formula & space group & case & theory & result \\
\hline
ScBi3C4O12 & R3m, rhombohedral & - & ML-r2SCAN & r2SCAN electronic dielectric constant 4.27 \\
Y-Zn-Cu-Al compound Y2ZnCu3Al4 & P-4m2, tetragonal & - & ML-r2SCAN & formation energy from the elements -0.45 eV per atom \\
Pd-Au-Ca compound Pd2AuCa & P4/mmm, tetragonal & (111) facet & ML-r2SCAN & work function Φ 3.74 eV \\
magnesium iron rhodium oxide Mg2Fe3RhO8 & Pmm2, orthorhombic & - & ML-r2SCAN+U and HSE06 & electronic dielectric constant 4.86 \\